Surrogate-model predictions

antiperovskite Ti₃InN(100) grown on cubic ZnSe(110) by ML-estimated r2SCAN+rVV10 (remark: this method failed a lab check: work of separation) -> work of separation 1.64 J/m²
tetragonal Ti₄O₅(100) grown on β′-NbRu(110) by ML-estimated r2SCAN+rVV10 -> work of separation 3.85 J/m²